compound; space group; theory; intraband plasma frequency [eV]
Si2Ta2Y; I4/mmm; ML-r²SCAN; 4.13